ML-r2SCAN+rVV10 predicts that tetragonal Ga₁₂Bi₃Sb (No. 123) has an average interband contribution to Im(ε) in the 800–2500 nm range of 80.5.
ML-DFT-r2SCAN gives monoclinic La₄Mg₃Ir₈Pd₈Pt (No. 12) an average interband contribution to Im(ε) in the 800–2500 nm range of 46.9.